Estimates, from a fitted model

Columns: ML-estimated hardness [GPa]; ML-estimated Debye characteristic temperature [K]
Na4O11Si3Te 3.38, 460
CGeTi3 9.3, 520
Pd5Te 2.12, 210
La1.75Mn0.25C3.025 [I-43d] 7.4, 340
AgGa2GeNaS6 [Cc] 3.18, 260
CoCr2Ga2 [Cmmm] 5.6, 420
BSTi2 10.6, 650
Ti0.8Al0.2N 22.1, 880
P0.242As0.858Co 6.7, 410
SrIn 0.81, 190
CoPSe 12.0, 510
Mn2.5Ga0.9Si0.1 6.2, 390
Y0.9Gd0.1Co2B2 9.4, 520
LaAlSn [Pnma] 3.19, 350
AgMn2Pb 1.91, 180
O5PSb2 3.31, 280